Calculated results with some random noise added

crystal  space group  system  functional  (2+/+) level relative to the valence band maximum [eV]
hafnium oxide  Pca21, No. 29  complex formed by an interstitial hydrogen atom and titanium at the hafnium position  approximate HSE06  0.38